Machine-learned estimates follow: all values approximate what the named method would give, and none is a calculation or measurement. Some random noise has been added.

The entry for an interface between nickel monosilicide and germanium(110) containing the Ta_i defect (remark: an idealized interface) records the surrogate r²SCAN bulk-to-interface segregation energy as -2.98 eV.
Turning to scandium at an interstitial site complexed with substitutional zirconium on the boron site in zinc-blende BAs, the surrogate HSE06 binding energy E_b (> 0 is attractive) for neutral defects amounts to 2.01 eV.
In the surrogate HSE06 description of a defect pair of a Cu-for-Si substitution and a Na-for-Ge substitution in zinc-blende GeSi (alloy with ordered site occupancy), the E_b (energy cost of separating the pair) for neutral pair from neutral constituents is 1.9 eV.
In surrogate HSE06, the total binding energy (energy released on assembling the neutral cluster from isolated neutral defects) associated with a cluster of one Ga and three P substituted next to a vacancy in Si (silicon) is 6.5 eV.
What does surrogate HSE06 give for the E_bind (positive = bound) for neutral defects of a lanthanum monovacancy paired with a manganese atom occupying a lanthanum lattice site in hexagonal La₂O₃ (P3̄m1)? 1.2 eV.
The segregation energy (final minus initial energy as the dopant leaves the semiconductor interior for the best interface site) obtained with surrogate r²SCAN for substitutional phosphorus sitting between the palladium silicide film and the germanium(111) surface (remark: an idealized interface) is -1.1 eV.
Next is an interface holding 7.8 sulfur atoms per square nanometre between cobalt(0001) and lithium phosphate (110) (remark: this method failed a lab check: a work of adhesion's change between two substrates), where surrogate r²SCAN+rVV10 puts the work of separation (relaxed separated slabs minus the joined interface, per unit area, with the impurity on its preferred side) at 0.4 J m-2.
In the surrogate r²SCAN+rVV10 description of nickel monoaluminide (110) on VSi-ended trivanadium silicide (001) with fluorine at a dose of 1.4e15 cm^-2 trapped beneath the film (remark: this method has passed no lab check, and failed one on pairs that react), the relaxed separation energy per unit area is 0.6 J m-2.
The surrogate r²SCAN value of the interface segregation energy for an extra zirconium atom between lattice sites at the junction of NbPd3 and germanium(001) (remark: an idealized interface) is -2.2 eV.
[surrogate HSE06] The total binding energy (fully separated minus clustered, neutral charge states throughout) for a vacant site bordered by one Bi and three S in substitutional positions in diamond cubic Si (Fd-3m) is about 10.1 eV.
